La3Pd2Ga9 (Immm) was studied in ML-r²SCAN, where its small-sphere absorption in water over the 700–1350 nm range equals 3.82 μm²/μm³.